# Neural-network predictions (not calculations)

When V_O in SrGe4O9 (space group No. 150) is calculated with ML-HSE (remark: further charges may be stable), the charge-state transition level (+1/0) referenced to the VBM is 2.73 eV.
We ran ML-r²SCAN on La(SH)2Br (space group No. 11) and found that its estimated band gap is 3.02 eV.
We ran ML-r²SCAN on the (110) surface of ScTiPt2 (space group P-1) and found that its OH adsorption energy (r2SCAN) is -2.05 eV.
When AlP (110) on top of CaO (100) is calculated with ML-r2SCAN+rVV10 with HSE06 band edges, the barrier height for holes going from the film to the substrate is 1.82 eV.
When a (011)-oriented Ba15Pt3NO2 surface (space group No. 6) is calculated with ML-r²SCAN, the vacuum work function is 2.30 eV.
We ran ML-r2SCAN+rVV10 on Nb2C (0001) with an In (101) overlayer (remark: this method failed a lab check) and found that its interfacial work of separation is 3.12 J/m2.
When MnCo3Ni3B3 (space group No. 186) is calculated with ML-r²SCAN, the K0 is 227 GPa.
When GaAs0.5Sb0.5/Al0.3125Ga0.6875As0.75Sb0.25 on GaAs(001) is calculated with ML-HSE06 + spin-orbit coupling (remark: this method failed a lab check), the barrier height for holes going from the first layer to the second layer is 0.41 eV.
When glassy Ti-doped HfO2 (4 cation % Ti) is calculated with ML-r2SCAN+rVV10 (remark: a learned potential made the glass), the energy of formation is -3.72 eV per atom.
When bilayer VI2 is calculated with ML-r2SCAN+rVV10 (remark: this method failed a lab check), the work of adhesion is 0.206 J/m2.
We ran ML-r2SCAN with HSE06 band edges on H_i in Ca3Cu2Zn2As4 (space group No. 164) (remark: further charges may be stable) and found that its charge-state transition level (0/-1) referenced to the VBM is 0.00 eV.
We ran ML-r2SCAN with HSE06 band edges on a film of Ta2C on AlGaAs2 (110) (remark: this method failed a lab check) and found that its Schottky barrier Φn is 0.58 eV.
When a (110)-oriented Pt5Zn surface (space group No. 65) is calculated with ML-r²SCAN, the vacuum work function is 5.14 eV.
We ran ML-r2SCAN+rVV10 on a stack of two CuC2NH2I monolayers (remark: this method failed a lab check) and found that its work of adhesion is 0.254 J/m2.
When Ba8Pt3Ag (space group No. 166) is calculated with ML-r2SCAN+rVV10, the enthalpy of formation is -0.53 eV per atom.
When Er on Ge's site in GeSe2 (space group Fdd2) (in the growth that favours it most) is calculated with ML-r2SCAN+rVV10 with HSE06 band edges (remark: further charges may be stable), the defect formation energy at mid-gap is 1.62 eV.
We ran ML-r²SCAN on a (0001)-oriented CaNb2CN2 surface (space group No. 194) and found that its vacuum work function is 3.02 eV.
When In7BN8 (space group No. 8) is calculated with ML-r²SCAN (remark: without LO-TO splitting), the highest-frequency Γ mode without LO–TO splitting is 785 cm-1.
When W3MoSe2S6 (space group P-6m2) is calculated with ML-r2SCAN+rVV10 (remark: without LO-TO splitting), the highest-frequency Γ mode without LO–TO splitting is 456 cm-1.
When RuCo4Sn6 (space group No. 47) is calculated with ML-r²SCAN, the plasma frequency ωp is 2.56 eV.
When the LaLu0.5Al0.5O3–Pb0.5Sr0.5SnO3 heterointerface (substrate: K0.5Na0.5NbO3(001)) is calculated with an ML model of a dielectric-dependent hybrid + spin-orbit coupling (remark: this method failed a lab check), the barrier height for electrons going from the first layer to the second layer is -2.99 eV.
When a (0001)-oriented TlGaO2 surface (space group No. 166) (from the bulk band edges) is calculated with ML-r²SCAN, the IP is 4.17 eV.
When the Al0.4375Ga0.5625P0.6875Sb0.3125–Ge0.96875Si0.03125 heterointerface (substrate: GaAs(001)) is calculated with ML-HSE06 + spin-orbit coupling (remark: this method failed a lab check), the barrier height for electrons going from the first layer to the second layer is -0.11 eV.
We ran ML-r2SCAN+rVV10 on amorphous Hf32W45Te23 (remark: a learned potential made the glass) and found that its energy of formation is 0.04 eV per atom.
When crystalline NbWC2 in contact with a-Al2O3 is calculated with ML-r²SCAN (remark: a learned potential made the glass), the unrelaxed work of separation is 1.10 J/m2.
When amorphous SiO2/HfO2 with an oxide layer of 75% Nb and 25% Pb is calculated with ML-r²SCAN (remark: a learned potential made the glass; this method failed a lab check; the HfO2 is largely crystalline), the ΔVth is -0.364 V.
We ran ML-r2SCAN and r2SCAN+rVV10 on Ga14Se19 (space group No. 5) and found that its static dielectric constant κ is 10.3.
When SrPd2GaSn (space group P4/nmm) is calculated with ML-r²SCAN, the enthalpy of formation is -0.74 eV per atom.
We ran ML-HSE on a (010)-oriented K6Mg3NiF14 surface (space group No. 9) (from the bulk band edges) and found that its IP is 7.18 eV.
We ran ML-r2SCAN+rVV10 on NbAs (001) deposited on BaSiN2 (010), lattice match 2 (remark: this method failed a lab check) and found that its interfacial work of separation is 0.76 J/m2.
When Zr3V in contact with a-Al2O3 is calculated with ML-r²SCAN (remark: a learned potential made the glass), the unrelaxed work of separation is 3.83 J/m2.
When Zr2Ga on Ga2AsSb(110) is calculated with ML-r²SCAN, the interfacial energy σ is 0.09 J/m2.